ML estimates for known or invented materials

ML-r2SCAN+U run on Mo6NiGa3Y3LiO26 (P2_1) (remark: without LO-TO splitting) finished: highest-frequency Γ mode without LO–TO splitting = 845 cm^-1